Estimated by a model fitted to DFT

Task: estimate the ML-HSE06 result for a nearest-neighbor pair of an O_C substitution and Cl substituting for C in 4H-SiC in P63mc (remark: shallow levels aren't counted).
Answer: +2/+1 thermodynamic level (from VBM) 2.06 eV

Task: estimate the ML-estimated HSE06 result for a single N atom replacing O immediately neighbouring Al on the Si sublattice in α-quartz SiO2 in P3221 (remark: shallow levels aren't counted).
Answer: CBM-referenced depth of ε(-1/-2) 2.41 eV

Task: estimate the estimated HSE06 result for a complex of C in place of one Al atom and Sb at an Al site in alpha-Al2O3 in R-3c (remark: shallow levels aren't counted).
Answer: 0/-1 thermodynamic level below the CBM 3.23 eV

Task: estimate the ML-predicted HSE06 result for the P_O-W_Zr complex in monoclinic ZrO2.
Answer: association energy for P_O(+3) + W_Zr(+2) → P_O–W_Zr(+5) -0.43 eV

Q: What does estimated r2SCAN give for the +3 state of interstitially diffusing Mo in Ga2O3 in C2/m (β-phase)?
A: The activation energy for migration is 1.28 eV.

Q: What does ML-estimated HSE06 give for a vacancy of C next to interstitial Fe in diamond (C) (remark: shallow levels aren't counted)?
A: The 0/-1 thermodynamic level (from VBM) is 3.04 eV.

Task: estimate the surrogate HSE06 result for substitutional lutetium on the boron sublattice next to an extra, interstitial hydrogen atom in zinc-blende BN.
Answer: binding energy (positive if they attract) (Lu_B(0) + H_i(-1) → Lu_B–H_i(-1)) 0.9 eV

Q: What does ML-estimated HSE06 give for the first-neighbour pair formed by Te occupying one O site and Mg occupying one Sn site in litharge-type SnO?
A: The binding energy (positive if they attract) (Mg_Sn(0) + Te_O(0) → Mg_Sn–Te_O(0)) is 0.42 eV.

Task: estimate the estimated HSE06 result for a single Ba atom replacing Ga as a nearest neighbour of one P atom in place of a host In atom in crystalline InGaZnO4, with Ga and Zn ordered in rows (remark: shallow levels aren't counted).
Answer: E(+2/+1) − E_VBM 0.76 eV

Q: What does surrogate HSE06 give for La in place of one W atom paired with Sn substituting for W in 2H-WS2?
A: The charge-conserving binding energy for La_W(0) + Sn_W(0) → La_W–Sn_W(0) is 0.81 eV.

Q: What does ML-predicted HSE06 give for a vanadium interstitial defect neighboring Li on the Mg site in magnesium oxide?
A: The binding energy (positive if they attract) (between neutral defects) is 6.07 eV.

Task: estimate the ML-estimated HSE06 result for a single H interstitial and substitutional Re on the Hf site on neighbouring sites in hafnon, HfSiO4.
Answer: binding energy (positive if they attract) (Re_Hf(+1) + H_i(+1) → Re_Hf–H_i(+2)) -0.24 eV

Q: What does ML-estimated HSE06 give for substitutional chlorine on the nitrogen sublattice next to zirconium at an aluminum site in wurtzite AlN (remark: shallow levels aren't counted)?
A: The transition level below conduction band (+3/+2) is 2.64 eV.

Q: What does ML-HSE06 give for the first-neighbour pair formed by the Cl_P substitutional defect and Cl occupying one P site in zinc-blende InP in F-43m?
A: The binding energy (positive if they attract) (Cl_P(0) + Cl_P(+1) → Cl_P–Cl_P(+1)) is 0.54 eV.

Q: What does ML-estimated HSE06 give for a Nb atom occupying a Zn site next to a Cl_i interstitial in wurtzite ZnO in P63mc (remark: shallow levels aren't counted)?
A: The +4/+3 thermodynamic level (from VBM) is 1.07 eV.

Task: estimate the estimated HSE06 result for a complex of a Bi_Si substitution and a Cu atom at an interstitial site in c-Si (remark: shallow levels aren't counted).
Answer: transition level for +1/0 relative to the VBM 0.81 eV

Task: estimate the ML-r2SCAN result for vacancy-mediated Ag diffusion in ZnTe in F-43m (zinc-blende, on Zn's site, paired with a vacancy of Zn, charge -2).
Answer: energy barrier for diffusion (excluding formation) 1.24 eV

Q: What does surrogate HSE06 give for a Ga atom occupying a Ge site next to interstitial Cr in germanium?
A: The fixed-charge binding energy for Ga_Ge(-1) + Cr_i(+2) → Ga_Ge–Cr_i(+1) is 0.81 eV.

Q: What does estimated r2SCAN give for Pt_int [+2] in YOF (rhombohedral)?
A: The diffusion barrier is 1.63 eV.

Q: What does surrogate HSE06 give for Mn on Ga's site next to O on As's site in ZB GaAs?
A: The binding energy (positive if they attract) (Mn_Ga(0) + O_As(+1) → Mn_Ga–O_As(+1)) is 0.65 eV.

Q: What does ML-predicted HSE06 give for In substituting for Hf and one La atom in place of a host Hf atom side by side in m-HfO2 (remark: shallow levels aren't counted)?
A: The transition level above valence band (+1/0) is 0.35 eV.

Q: What does ML-predicted HSE06 give for Sc substituting for Ga and Mo at a site normally held by Ga side by side in wurtzite GaN (remark: shallow levels aren't counted)?
A: The ε(+1/0) referenced to the valence band edge is 2.49 eV.

Task: estimate the surrogate hybrid DFT (HSE06) result for a pair made of oxygen at an interstitial site and germanium-site vanadium in zinc-blende SiGe (chemically ordered alloy).
Answer: binding energy (positive if they attract) (vanadium_Ge(-1) + O_i(0) → vanadium_Ge–O_i(-1)) 0.6 eV

Task: estimate the ML-estimated HSE06 result for S in place of one As atom next to a Sn_Al substitution in zinc-blende AlAs (remark: shallow levels aren't counted).
Answer: +1/0 thermodynamic level below the CBM 0.49 eV